Surrogate-model predictions for known or invented materials (not calculations).

Calculations on In₄Ni₃Zr (space group P4/mmm) with ML-DFT (r2SCAN) yield a bulk modulus B_0 of 118 GPa. Calculations on Hg₅S₄ (space group Pmm2) with ML-DFT (r2SCAN) yield a bulk modulus B_0 of 33.5 GPa. With ML-DFT (r2SCAN), we obtain for Y2PtAl3 (space group P2/m) a bulk modulus B_0 of 93 GPa. With ML-DFT (r2SCAN), we obtain for Al3O3(PO4) (space group C2) a bulk modulus B_0 of 100 GPa. With ML-DFT (r2SCAN), we obtain for Ti₃TcZn₂ (space group P4/mmm) a bulk modulus B_0 of 145 GPa. Calculations on PbNbF₆ (space group C2/m) with ML-r2SCAN+D4 yield a bulk modulus B_0 of 33.5 GPa. With ML-DFT (r2SCAN), we obtain for LuAgZn₂Te₄ (space group R3m) a bulk modulus B_0 of 48.4 GPa. With ML-r2SCAN+rVV10, we obtain for Cs₂Ni₃Te₄ (space group Fmmm) a bulk modulus B_0 of 23.7 GPa.